Machine-learning estimates (not calculations).

ML PtSe2/As(0001) interface by ML-r2SCAN+rVV10 -> unrelaxed W_sep 0.3 J/m²
ML ZrNCl/Cu(100) interface by ML-r2SCAN+rVV10 -> unrelaxed W_sep 0.4 J/m²
ML ZrNCl/1T-TaSe2 interface by ML-r2SCAN+rVV10 -> unrelaxed W_sep 0.2 J/m²
ML SnSe2/Sc(0001) interface by ML-r2SCAN+rVV10 -> unrelaxed W_sep 7.7 J/m²
ML WSSe (S side down)/TiTe2 interface by ML-r2SCAN+rVV10 -> unrelaxed W_sep 0.3 J/m²
monolayer PtS2 on Ag(111) by ML-r2SCAN+rVV10 -> unrelaxed W_sep 0.9 J/m²
ML PdSe2/Cu3Au(111) interface by ML-r2SCAN+rVV10 -> unrelaxed W_sep 1.5 J/m²
ML ZrS2/Mo(111) interface by ML-r2SCAN+rVV10 -> unrelaxed W_sep 2.6 J/m²
ML MoSSe (Se side down)/IrTe2 interface by ML-r2SCAN+rVV10 -> unrelaxed W_sep 0.3 J/m²
ML PtS2/Al(100) interface by ML-r2SCAN+rVV10 -> unrelaxed W_sep 0.8 J/m²
ML PbI2/Ru(10-11) interface by ML-r2SCAN+rVV10 -> unrelaxed W_sep 1.1 J/m²
ML Bi2Te3/Ir(111) interface by ML-r2SCAN+rVV10 -> unrelaxed W_sep 1.6 J/m²